Estimates, from a fitted model

For each compound: ML-estimated average atomic volume [Å³ per atom]; ML-estimated formation enthalpy [eV/atom]; ML-estimated characteristic Debye temperature [K]; ML-estimated room-temperature thermal conductivity [W/(cm K)]
sodium hexafluorogallate (Na$_{3}$GaF$_{6}$), 12.36 -3.06 410 0.030
Ba2Ag2SbAs, 29.1 -0.84 220 0.017
ErGa$_{3}$B$_{4}$O$_{12}$, 9.47 -2.71 590 0.049
H$_{6}$Tl$_{3}$Se$_{2}$IO$_{3}$F$_{3}$, 17.27 -1.04 150 0.0052
In$_{3}$Ga$_{3}$MoAs$_{8}$, 23.7 -0.28 250 0.030
Si$_{8}$P$_{3}$Ni$_{13}$, 11.70 -0.53 440 0.16
Ir2PdTa3, 15.89 -0.53 290 0.20
YbTe2PdO8, 12.87 -1.66 350 0.036
Pb$_{2}$EuCu$_{2}$PO$_{8}$, 13.89 -1.94 290 0.021
CsSi$_{7}$S$_{4}$I$_{6}$F (C2/c), 32.0 -0.66 150 0.009
BaScCdF$_{7}$, 14.01 -3.67 320 0.012
K$_{3}$Nb$_{2}$Ag$_{3}$S$_{8}$, 26.1 -0.97 190 0.008
EuGeO$_{5}$P, 13.06 -2.70 410 0.031
V$_{7}$H$_{3}$BrNO$_{3}$F, 10.64 -1.46 460 0.026
NaSbHO$_{3}$F, 12.18 -1.83 360 0.026
BaCrN$_{3}$O$_{2}$, 15.38 -1.31 300 0.025